Approximate values from a learned model for known or invented materials (not calculations):

La24Cu10Ni3Sn3Bi2 in No. 157
functional: ML-r2SCAN meta-GGA
formation energy: -0.4 eV atom⁻¹

Zr2AgRu3Pt6 in No. 123
functional: ML-r2SCAN meta-GGA
formation energy: -0.6 eV atom⁻¹